Surrogate-model predictions

crystal, system, functional, remark, result
beta-Si3N4, complex of substitutional sulfur on the nitrogen sublattice and silicon on the nitrogen site, estimated HSE06, shallow levels aren't counted, transition level below conduction band (0/-2) 0.98 eV
zinc-blende InP, Zn in place of one In atom paired with a Ni interstitial, surrogate HSE06, -, binding energy at E_F = the valence band's top 0.93 eV
wurtzite GaN, Se_N substitution next to interstitial N, ML-HSE06, -, binding energy (positive if they attract) (Se_N(+1) + N_i(-1) → Se_N–N_i(0)) 0.37 eV
baddeleyite-type HfO2, 1NN complex of the Zr_Hf substitutional defect with substitutional Te on the O site, estimated HSE06, -, binding energy of the complex formed via Te_O(-1) + Zr_Hf(0) → Te_O–Zr_Hf(-1) 0.44 eV